Estimates for ideal, clean interfaces

Within ML-r2SCAN+rVV10, a Zn(0001)/Ta-terminated Ta2N(10−11) stack (remark: this method has passed no lab check, and failed one on pairs that react) is found to have an interfacial work of separation of 3.43 J/m^2.
Within ML-r2SCAN+rVV10, a Hf(0001)/GaN(10−10) stack (remark: this method failed its lab check) is found to have an interfacial work of separation of 3.12 J/m^2.
Within ML-r2SCAN+rVV10, Pm-3n Mo3Ge(100) on Pm-3m LaSn3(110) is found to have an interfacial work of separation of 2.78 J/m^2.
Within ML-r2SCAN+rVV10, P-3m1 PtSe2(0001) on Im-3m W(111) is found to have an interfacial work of separation of 2.17 J/m^2.
Within ML-r2SCAN+rVV10, TiIr3(110) [Pm-3m]/CuRhO2(10-14) [R-3m] (remark: this method failed a lab check: work of separation) is found to have an interfacial work of separation of 3.34 J/m^2.
Co2MnGa(100) [Fm-3m]/Co2FeGa(100) [Fm-3m] was studied in ML-r2SCAN+rVV10, where its interfacial work of separation equals 5.69 J/m^2.
Nb2AlC(0001) [P63/mmc]/RbDyO2(0001) [R-3m] was studied in ML-r2SCAN+rVV10 (remark: this method failed a lab check: work of separation), where its interfacial work of separation equals 0.48 J/m^2.
Within ML-r2SCAN+rVV10, Mo3B2(100) [P4/mbm]/Ni3Se2(11-20) [R32] is found to have an interfacial work of separation of 4.9 J/m^2.
TiO(001) [C2/m]/WN(0001) [P-6m2] was studied in ML-r2SCAN+rVV10, where its interfacial work of separation equals 4.23 J/m^2.
YPt3(100) [Pm-3m]/YB6(111) [Pm-3m] was studied in ML-r2SCAN+rVV10, where its interfacial work of separation equals 3.34 J/m^2.
Within ML-r2SCAN+rVV10, TiAl(001) [P4/mmm]/RuS2(100) [Pa-3] (remark: this method failed a lab check: work of separation) is found to have an interfacial work of separation of 4.58 J/m^2.
I4/mmm WSi2(001) on Pm-3n Nb3Sn(110) was studied in ML-r2SCAN+rVV10, where its interfacial work of separation equals 4.96 J/m^2.